These calculated values have been blurred a little, so none is exact

{"compound": "monoclinic HfO2", "space_group": "P21/c", "system": "complex of a vacant Hf site and a vacant O site at nearest-neighbour separation", "method": "approximate HSE06", "remark": "v_Hf(-4) may not be converged", "binding energy (positive if they attract) (Fermi level at mid-gap) [eV]": 3.55}